Estimates from a network trained on simulations

ML-r²SCAN run on CdCu2GeSSe3 (Pmn2_1) finished: incompressibility = 66 GPa
ML-r²SCAN run on Bi4Pd15Zn (P4/mmm) finished: incompressibility = 149 GPa